Estimates for ideal, clean interfaces

ML-r2SCAN+rVV10 run on LiPb(11-20) [R-3m]/Mo3B2(110) [P4/mbm] junction finished: work of separation = 2.43 J m-2
ML-r2SCAN+rVV10 run on NbN(100) [Fm-3m]/TaB2(10-12) [P6/mmm] junction finished: work of separation = 4.02 J m-2
ML-r2SCAN+rVV10 run on TiSe2(0001) [P-3m1]/Ta2C(0001) [P-3m1] junction finished: work of separation = 2.35 J m-2
ML-r2SCAN+rVV10 run on Ta3S2(010) [Aem2]/TiSi2(111) [Fddd] junction finished: work of separation = 0.64 J m-2
ML-r2SCAN+rVV10 run on Pd3B(010) [Pnma]/LaPt2(111) [Fd-3m] junction finished: work of separation = 3.44 J m-2
ML-r2SCAN+rVV10 run on ScS(100) [Fm-3m]/Ti6Ge5(010) [Ibam] junction finished: work of separation = 1.52 J m-2
ML-r2SCAN+rVV10 run on TiC(100) [Fm-3m]/VTc(100) [Pm-3m] junction finished: work of separation = 5.69 J m-2
ML-r2SCAN+rVV10 run on LaPd3(100) [Pm-3m]/Y2Si2O7(110) [C2/m] junction (remark: this method failed a lab check: work of separation) finished: work of separation = 1.09 J m-2
ML-r2SCAN+rVV10 run on Pt2B(0001) [P63/mmc]/MnAs(10-10) [P63/mmc] junction finished: work of separation = 2.23 J m-2
ML-r2SCAN+rVV10 run on Ge(100) [Fd-3m]/TiCoSb(110) [F-43m] junction finished: work of separation = 2.45 J m-2
ML-r2SCAN+rVV10 run on PtCoO2(01-12) [R-3m]/LiAlGe(110) [F-43m] junction (remark: this method failed a lab check: work of separation) finished: work of separation = 2.06 J m-2
ML-r2SCAN+rVV10 run on P6/mmm CoSn(10-10) on P63/mmc La(0001) finished: work of separation = 2.93 J m-2
ML-r2SCAN+rVV10 run on YH2(111) [Fm-3m]/Cu3Sn(001) [Pmmn] junction finished: work of separation = 1.56 J m-2
ML-r2SCAN+rVV10 run on Pm-3m MgAg(100) on R-3m PtCoO2(0001) finished: work of separation = 4.6 J m-2
ML-r2SCAN+rVV10 run on LaSe(100) [Fm-3m]/Y2C3(100) [I-43d] junction finished: work of separation = 1.29 J m-2
ML-r2SCAN+rVV10 run on BaSnF6(01-12) [R-3]/K2Se3(110) [Cmc21] junction finished: work of separation = 0.57 J m-2